Machine-learning estimates for real and hypothetical materials (not calculations).

Formula & Symmetry & System & Method & Remark & Ionization potential [eV] \\
\hline
tetragonal ZrO$_{2}$ (zirconium oxide) & P4$_{1}$2$_{1}$2, tetragonal & (100) facet, from the bulk band edges & ML-HSE06 & - & 7.16 \\
RbAsSe3 & P21 & (101) surface, from the bulk band edges & ML-HSE06 & - & 5.30 \\
tetragonal Cu$_{6}$NbVSe$_{8}$ (001) surface & P$\bar{4}$2m, tetragonal & from the bulk band edges & ML-r²SCAN & - & 4.60 \\
monoclinic LuAgW$_{2}$O$_{8}$ (11$\bar{1}$) surface & C2/m, monoclinic & from the bulk band edges & ML-HSE06 & - & 8.16 \\
CsTa(PO4)2 & C2/m & (101) surface, from the bulk band edges & ML-r²SCAN & - & 8.02 \\
scheelite-type calcium selenate (112) surface & - & from the bulk band edges & ML-HSE06 & - & 9.23 \\
orthorhombic ErSeI (001) surface & Pmmn, orthorhombic & from the bulk band edges & ML-HSE06 & 4f levels left out & 6.70 \\
orthorhombic Li$_{2}$GeTeS$_{2}$ (100) surface & Imm2, orthorhombic & from the bulk band edges & ML-HSE06 & - & 6.00 \\
MgCdZn2S4 & I-42m & (001) surface, from the bulk band edges & ML-HSE06 & - & 6.57 \\
Mg15ZnSe8S8 & Fmm2 & (010) surface, from the bulk band edges & ML-r²SCAN+rVV10 & - & 6.51 \\
BaYCrO4 & I4mm & (110) surface, from the bulk band edges & ML-HSE06 & - & 5.20 \\
monoclinic Sr$_{2}$Mg$_{2}$P$_{3}$ (20$\bar{1}$) surface & C2/m, monoclinic & from the bulk band edges & ML-HSE06 & - & 2.74 \\
monoclinic C$_{6}$H$_{6}$Cl$_{2}$BiN$_{2}$S$_{2}$ (22$\bar{1}$) surface & C2/c, monoclinic & from the bulk band edges & ML-r²SCAN+rVV10 & - & 6.25 \\
monoclinic Ca$_{2}$YSbO$_{6}$ (100) surface & C2, monoclinic & from the bulk band edges & ML-r²SCAN & - & 5.67 \\
rhombohedral YMgPO (10$\bar{1}$1) surface & R$\bar{3}$m, rhombohedral & from the bulk band edges & ML-r²SCAN & - & 3.72 \\
orthorhombic Sr$_{2}$Mg$_{2}$MnCrN$_{6}$ (110) surface & Pmn2$_{1}$, orthorhombic & from the bulk band edges & ML-HSE06 & - & 3.22 \\
monoclinic YHfNbO$_{6}$ (010) surface & P2/c, monoclinic & from the bulk band edges & ML-HSE06 & - & 8.66 \\
CsMo2O2Cl7 & C2/c & (010) surface, from the bulk band edges & ML-r²SCAN+U+rVV10 & - & 7.03 \\
C2H6Cd & P21/c & (10-2) surface, from the bulk band edges & ML-HSE06 & - & 6.31 \\
Sr2(O2)N2 & C2/m & (013) surface, from the bulk band edges & ML-HSE06 & - & 5.12 \\
PGaPoO6 & P312 & (10-11) surface, from the bulk band edges & ML-r²SCAN & - & 6.68 \\
monoclinic Yb$_{3}$Sc$_{3}$Sn$_{6}$Pt$_{2}$O$_{25}$ (13$\bar{1}$) surface & C2/c, monoclinic & from the bulk band edges & ML-r²SCAN & - & 6.37 \\
LiTaIrAl & R-3m & (10-14) surface, from the bulk band edges & ML-r²SCAN & - & 3.93 \\
hexagonal Ac$_{2}$CrBiH$_{4}$ (10$\bar{1}$0) surface & P6$_{3}$, hexagonal & from the bulk band edges & ML-HSE06 & - & 3.62 \\